Estimated by a model fitted to DFT

Q: What does estimated DFT-HSE06 give for diffusion of the As_O-Va_O complex in ZnO (charge state +1)?
A: The migration barrier is 1.92 eV.

Task: estimate the ML-predicted DFT-r2SCAN result for diffusion of interstitial Be in SiC in F-43m (3C, charge state 0).
Answer: migration barrier 2 eV

Task: estimate the ML-estimated DFT-r2SCAN result for diffusion of interstitial Mo in Y3Al5O12 in Ia-3d (garnet, charge state +1).
Answer: migration barrier 1.1 eV

Q: What does ML-predicted DFT-r2SCAN give for diffusion of interstitial S in CaF2 in Fm-3m (fluorite-type, charge state 0)?
A: The migration barrier is 0.62 eV.